Q: What does ML-r²SCAN shifted to the HSE06 gap give for F$_6$KRbSn in P312, #149?
A: The birefringence in the long-wavelength limit is 0.0057.

Q: What does ML-r²SCAN+rVV10 shifted to the HSE06 gap give for C$_{12}$H$_8$BrFO in Cc, #9?
A: The birefringence in the long-wavelength limit is 0.33.

Q: What does ML-r²SCAN shifted to the HSE06 gap give for O$_8$P$_2$SnSr in P$\bar{3}$, #147?
A: The birefringence in the long-wavelength limit is 0.031.

Task: estimate the ML-r²SCAN+rVV10 shifted to the HSE06 gap result for GeMgRb$_2$Se$_4$ in I$\bar{4}$2m, #121.
Answer: birefringence in the long-wavelength limit 0.141